Machine-learning estimates, not calculations

compound  method  remark  work of separation [J/m²]
GaN(110) (F4̄3m) grown on SiGe(110) (F4̄3m)  estimated r2SCAN+rVV10  -  1.95
Sr₄As₂O(001) (I4/mmm) grown on MgWO₄(110) (P2/c)  estimated r2SCAN+rVV10  -  1.03
WTe₂(001) (Pmn2₁) grown on Lu(101̄1) (P6₃/mmc)  estimated r2SCAN+rVV10  -  1.96
NiB(110) (Cmcm) grown on Zr₉S₂(101) (I4₁/amd)  estimated r2SCAN+rVV10  -  4.55
GeO₂(101̄0) (P3₁21) grown on Ba₃V₂O₈(0001) (R3̄m)  estimated r2SCAN+rVV10  -  0.72
Ti(101̄1) (P6₃/mmc) grown on PbSe(110) (Fm3̄m)  estimated r2SCAN+rVV10  this method failed a lab check: work of separation  2.35
WSi₂(001) (I4/mmm) grown on W(100) (Pm3̄n)  estimated r2SCAN+rVV10  -  5.13
CaS(100) (Fm3̄m) grown on CdGeAs₂(100) (I4̄2d)  estimated r2SCAN+rVV10  -  0.67